At the ML-r2SCAN meta-GGA level, FeCrTa9Zr6C14 (Cm) shows a largest local moment of 2.37 μB. At the ML-r2SCAN meta-GGA level, ZnH9N (R-3m) shows an energy offset between the first and second valence bands of 0.033 eV. According to ML-r²SCAN+U, TiMnBaSrO6 (Pma2) has a m*_DOS,h of 3.62 m0. At the ML-r²SCAN+rVV10 shifted to the HSE06 gap level, K3TaSe2S2 (Fmm2) shows an E_onset (direct absorption, α = 10/μm) of 3.45 eV.